1. orthorhombic Mn2ZnGeS4 (Pmn21), (120) surface plane, from the bulk band edges: ML-DFT-HSE06 E_vac − E_VBM 5.90 eV
2. hexagonal Y2Fe9Co3B14 (P63mc), Co_B–B_Co double antisite, charge: 0: ML-DFT-r2SCAN antisite pair formation energy (nearby sites) 1.61 eV
3. monoclinic PrNb2PtS5 (C2), (001) surface plane: ML-r²SCAN+rVV10 surface energy 0.82 J/m^2
4. NH4VO(SeO4)·H2O (P21): ML-r²SCAN+U+rVV10 (remark: without LO-TO splitting) highest phonon wavenumber at q = 0 (without LO–TO splitting) 3592 cm⁻¹
5. WRe3C2 (P1): ML-DFT-r2SCAN shear modulus 227 GPa
6. triclinic KScHBP2O9 (P-1): ML-r²SCAN+U incompressibility 61 GPa
7. triclinic Ba10N5AtBr4 (P-1): ML-r²SCAN+rVV10 hole effective mass mp* 4.6 m0
8. hexagonal Ca2Pd3Ag (P63/mmc), neutral Pd vacancy defect, Pd-rich conditions: ML-DFT-r2SCAN defect formation enthalpy ΔHf 1.61 eV
9. monoclinic Sr(HS2)(SH) (P21): ML-DFT-r2SCAN high-frequency dielectric constant 3.94
10. monoclinic C7H9CuIN (C2/c): ML-DFT-HSE06 estimated band-gap energy 2.99 eV
11. monoclinic Ga3VO7 (C2), (100) surface plane, from the bulk band edges: ML-DFT-r2SCAN E_vac − E_VBM 8.15 eV
12. monoclinic Fe4NiIr5 (C2/m): ML-DFT-PBEsol shear modulus 151 GPa
13. trigonal RuZn4C3 (P-3): ML-DFT-r2SCAN estimated band-gap energy 0.00 eV
14. two-layer VF4 slab: ML-r²SCAN+rVV10 (remark: this method failed a lab check) work of separation W_sep 0.268 J/m^2
15. tetragonal La8RhPd5 (I-4), Pd_Rh–Rh_Pd double antisite, charge: 0: ML-DFT-r2SCAN antisite pair formation energy (nearby sites) 0.11 eV
16. Y3Sc7 (C2/m): ML-DFT-r2SCAN incompressibility 47.2 GPa
17. CdMg3Te4 (P-43m), Mg migration by the vacancy mechanism, charge: 2, path: the easiest: ML-HSE06 on a learned potential's paths activation barrier for hopping 0.84 eV
18. tetragonal CaTe2 (P-4m2): ML-DFT-r2SCAN incompressibility 36.0 GPa
19. cubic BAs (110)/rhombohedral CuGaO2 (01-12): ML-r²SCAN+rVV10 with HSE06 band edges VBM of the film relative to the substrate 1.09 eV
20. trigonal MgTa2O6 (magnesium tantalate) (P321): ML-DFT-r2SCAN (remark: without LO-TO splitting) highest phonon wavenumber at q = 0 (without LO–TO splitting) 890 cm⁻¹
21. Ni(001) on NbB(010) (CrB structure): ML-r²SCAN+rVV10 (remark: this method failed a lab check) W_sep 4.85 J/m^2
22. Ge–Sb–Te–S glass (11 at.% Ge, 13 at.% Sb, 13 at.% Te and 63 at.% S): an ML model of a learned potential mass density ρm 3.45 g/cm3
23. Pr7Mn3Si15C (P6/mmm), Si and Pr on each other's sites, charge: 0: ML-DFT-r2SCAN antisite pair formation energy (nearby sites) 3.84 eV
24. amorphous Cu61B25N14 at 2.320 g/cm³: ML-DFT-r2SCAN (remark: a learned potential made the glass) low-frequency dielectric constant 15.7
25. hexagonal TaSi (P-6m2), (10-12) surface plane: ML-DFT-r2SCAN electron work function 4.16 eV
26. orthorhombic Sc2TeS2 (Immm), interstitial H: an ML model of the study of a defect (r²SCAN+rVV10, against HSE06's band edges) (remark: further charges may be stable) defect formation energy at mid-gap under the most favorable growth conditions 1.25 eV
27. tetragonal ZnLa2GeN4 (I-42m), (102) surface plane: ML-r²SCAN+rVV10 E_vac − E_VBM 3.60 eV
28. BaCaGa2Rh2O8 (Cmc21): ML-DFT-r2SCAN shear modulus 53 GPa
29. tellurium phosphorus aluminum oxide glass (P/(Te+P+Al) = 0.15, Al/(Te+P+Al) = 0.06): ML-r²SCAN+rVV10 (remark: a learned potential made the glass) E 47.5 GPa
30. trigonal PtSe2 (0001) on an orthorhombic Ag2BaSnSe4 (010) substrate: ML-r²SCAN+rVV10 with HSE06 band edges (remark: this method failed a lab check) electron Schottky barrier 0.59 eV
31. silicon zirconium boron oxide glass (Zr/(Si+Zr+B) = 0.02, B/(Si+Zr+B) = 0.02): ML-r²SCAN+rVV10 (remark: a learned potential made the glass) formation energy -2.98 eV/atom
32. rhombohedral Ba4SnO6 (R-3c): ML-DFT-r2SCAN static dielectric constant κ 19.7